Estimates, from a fitted model

For each compound: ML-estimated in-plane lattice constant [Å]; ML-estimated volume per atom [Å³]
F7Fe2KZn (Fd-3m, no. 227) | 8.71 13.16
Lu0.95Y0.05H1.96N0.02 (Fm-3m, no. 225) | 5.899 10.82
RuSbTi (P-62m, no. 189) | 6.248 18.37
O7Tb2Te2 (P42/ncm, no. 138) | 7.13 14.62
B2O6SrTi (R-3, no. 148) | 4.941 11.09
Er2IO4Yb (P4/mmm, no. 123) | 3.987 16.73
LaCo2P (P6222) | 4.344 16.81
Zn3P0.8N1.2 (Ia-3, no. 206) | 8.64 13.76
LaTiBi3 (P63/mmc) | 7.50 27.8
Br9Rb3SiTc (P63/mmc, no. 194) | 10.91 32.8
PrPt2Zn2 (I4/mmm, no. 139) | 4.172 18.71
Sb3Tb5Zn (P63/mcm, no. 193) | 9.20 26.1
InPr3Se (Pm-3m, no. 221) | 5.053 29.4
Cl4Li2O6Os (I4/mmm, no. 139) | 6.88 18.17
KMg4P3 (P4/mmm, no. 123) | 4.279 23.2
Ba3Bi2O9Tb (P63/mmc, no. 194) | 5.984 16.37
Zn0.4Cu0.6O (P63mc, no. 186) | 3.630 11.01
CaOPPr (P4/nmm, no. 129) | 4.253 20.8
Zr6Ga5Ru7 (P63/mmc) | 6.48 16.57
MgTi2 (I4/mmm, no. 139) | 3.104 18.92
Fe1.08Te0.9Se0.1 (P4/nmm, no. 129) | 4.047 21.3
Cu4LuO (F-43m, no. 216) | 6.237 13.01
Hg5GaAlTe8 (F-43m) | 8.69 31.9
Cs3Ag3In2F12 (Ia-3d) | 10.25 18.14